These calculated values have been blurred a little, so none is exact

The first-neighbour pair formed by the Mg_Hf substitutional defect and Si substituting for Hf in monoclinic HfO2 in P21/c was studied in approximate HSE06 (remark: some electrons of Mg_Hf–Si_Hf(-3) may be the host's own), where its -2/-3 level, VBM-referenced equals 5.03 eV.